Compound  Space group  Method  Constant-volume specific heat capacity at 298 K [J g⁻¹ K⁻¹]
GaYSr$_{2}$S$_{5}$  #36  ML-r2SCAN  0.417
Co$_{3}$CdCeLa$_{3}$Ge$_{9}$  #156  ML-r2SCAN  0.271
RhCO$_{3}$F  #190  ML-r2SCAN+U  0.525
Ca$_{3}$Sm$_{2}$Mo$_{6}$O$_{18}$  #167  ML-r2SCAN  0.436
MgSrBaSbAs  #36  ML-r2SCAN+rVV10  0.268
perovskite gadolinium indate  -  ML-r2SCAN  0.316
CuAgSb$_{2}$S$_{4}$  #121  ML-r2SCAN+rVV10  0.343
ScF$_{3}$ (scandium fluoride)  #63  ML-r2SCAN  0.829
Mn$_{2}$AsS$_{6}$  #162  ML-r2SCAN+rVV10  0.527
VCl$_{5}$ (vanadium pentachloride)  #2  ML-r2SCAN+rVV10  0.602
Al$_{4}$SrS$_{7}$  #31  ML-r2SCAN  0.594
CdLa$_{2}$S$_{4}$  #227  ML-r2SCAN+rVV10  0.317
CaLiC$_{3}$O$_{3}$N$_{3}$  #2  ML-r2SCAN  0.919
TaNbGaF11  P3121  ML-r2SCAN  0.519
Hf$_{6}$Y$_{3}$N$_{11}$  #100  ML-r2SCAN  0.258
Ag$_{3}$SeO$_{4}$F  #215  ML-r2SCAN  0.394